## AuGeAs (C2), interstitial Li
ML-DFT-HSE06 results
remark: further charges may be stable
transition level above valence band (+1/0): 0.45 eV

## NbAlMg₄O₈ (Cm), vacant O site
ML-r2SCAN with HSE06 band edges results
remark: further charges may be stable
transition level above valence band (+1/0): 3.98 eV

## Mg2Mo3O8 (P63mc), Cr on Mg's site
ML-DFT-HSE06 results
remark: further charges may be stable
transition level above valence band (+1/0): 2.22 eV

## SnSrO₃ (Pnma), Sb substitutional on Sn
ML-r2SCAN with HSE06 band edges results
remark: further charges may be stable
transition level above valence band (+1/0): 3.55 eV

## Al₂SiSe (I4̄2d), vacant Si site
ML-r2SCAN with HSE06 band edges results
remark: further charges may be stable
transition level above valence band (+1/0): 0.79 eV

## HfBaF₆ (Cmme), S substitutional on F
ML-r2SCAN with HSE06 band edges results
remark: further charges may be stable
transition level above valence band (+1/0): 4.07 eV

## ordered In₁.₅Ga₀.₅O₃ (R3̄), H in an interstitial position
ML-DD-RSH-CAM results
remark: further charges may be stable
transition level above valence band (+1/0): 4.09 eV

## CaLaAuSeS2 (Cmcm), Zr on La's site
ML-r2SCAN+rVV10 with HSE06 band edges results
remark: further charges may be stable
transition level above valence band (+1/0): 1.74 eV

## Cs₆SI₄ (R3̄c), S self-interstitial
ML-DFT-HSE06 results
remark: further charges may be stable
transition level above valence band (+1/0): 0.46 eV

## ordered In₀.₂Al₀.₈Sb (Imm2), Si substitutional on Al
ML-DFT-HSE06 results
remark: further charges may be stable
transition level above valence band (+1/0): 1.40 eV

## ZnCdHg₂S₄ (I4̄2m), Al substitutional on Zn
ML-DFT-HSE06 results
remark: further charges may be stable
transition level above valence band (+1/0): 1.36 eV

## Sc₂CdO₄ (Fd3̄m), vacant O site
ML-DFT-HSE06 results
remark: further charges may be stable
transition level above valence band (+1/0): 2.95 eV

## IrSiS (P2₁/c), F substitutional on S
ML-r2SCAN with HSE06 band edges results
remark: further charges may be stable
transition level above valence band (+1/0): 1.30 eV

## CdAg₂GeSSe₃ (Cm), Ba substitutional on Ag
ML-DFT-HSE06 results
remark: further charges may be stable
transition level above valence band (+1/0): 0.99 eV

## ScNaCs₂F₆ (Fm3̄m), F self-interstitial
ML-DFT-HSE06 results
remark: further charges may be stable
transition level above valence band (+1/0): 1.05 eV

## FrSbO(OH)4 (P-1), O vacancy
ML-DD-RSH-CAM results
remark: further charges may be stable
transition level above valence band (+1/0): 4.39 eV

## Nb₂O₅ (C2/c), Cl substitutional on O
ML-r2SCAN with HSE06 band edges results
remark: further charges may be stable
transition level above valence band (+1/0): 3.60 eV

## AlBAs2 (P-4m2), As vacancy
ML-DFT-HSE06 results
remark: further charges may be stable
transition level above valence band (+1/0): 0.73 eV

## ZnSrO₂ (Pna2₁), Sb substitutional on Zn
ML-r2SCAN with HSE06 band edges results
remark: further charges may be stable
transition level above valence band (+1/0): 3.17 eV

## ordered Ga₀.₇₅Al₀.₂₅P (I4̄2m), Ge substitutional on Al
ML-DFT-HSE06 results
remark: further charges may be stable
transition level above valence band (+1/0): 2.16 eV

## CaOHBr (Pnma), vacant H site
ML-r2SCAN with HSE06 band edges results
remark: further charges may be stable
transition level above valence band (+1/0): 1.00 eV

## GeZn₃InS₅ (P1), In antisite on the Zn site
ML-r2SCAN with HSE06 band edges results
remark: further charges may be stable
transition level above valence band (+1/0): 1.39 eV

## SrB₂C₂ (I4/mcm), Tb substitutional on Sr
ML-r2SCAN with HSE06 band edges results
remark: further charges may be stable; 4f levels left out
transition level above valence band (+1/0): 0.88 eV

## Al₂BaS₄ (P4/nbm), Sb substitutional on Al
ML-DFT-HSE06 results
remark: further charges may be stable
transition level above valence band (+1/0): 1.67 eV

## Ag₄AlB₃Se₂O₆ (Pnnm), O antisite on the Al site
ML-r2SCAN with HSE06 band edges results
remark: further charges may be stable
transition level above valence band (+1/0): 0.38 eV

## Bi₄Au₃Y₃ (I4̄3d), As substitutional on Y
ML-DFT-HSE06 results
remark: further charges may be stable
transition level above valence band (+1/0): 0.27 eV

## SnTiZn₂Si₂O₁₀ (P1̄), Sb substitutional on Sn
ML-DFT-HSE06 results
remark: further charges may be stable
transition level above valence band (+1/0): 3.81 eV

## Na2HfO3 (C2/m), interstitial O
ML-r2SCAN with HSE06 band edges results
remark: further charges may be stable
transition level above valence band (+1/0): 0.99 eV

## Zr₂La₂O₇ (C2/m), Ba substitutional on La
ML-r2SCAN with HSE06 band edges results
remark: further charges may be stable
transition level above valence band (+1/0): 0.73 eV

## ZrS₂ (R3̄m), N substitutional on S
ML-r2SCAN+rVV10 with HSE06 band edges results
remark: further charges may be stable
transition level above valence band (+1/0): 0.12 eV

## Ca₆KCsGe₂As₂ (P2/m), Cs self-interstitial
ML-r2SCAN+rVV10 with HSE06 band edges results
remark: further charges may be stable
transition level above valence band (+1/0): 1.28 eV

## antiperovskite Sr₃GeO (Pnma), Ba substitutional on Sr
ML-r2SCAN+rVV10 with HSE06 band edges results
remark: further charges may be stable
transition level above valence band (+1/0): 0.01 eV